Calculated results with some random noise added

Crystal  Symmetry  Case  Method  Binding energy (positive if they attract) (Fermi level at mid-gap) [eV]
monoclinic HfO2  P21/c  Ta on Hf's site next to Y on Hf's site  approximate DFT-HSE06  0.38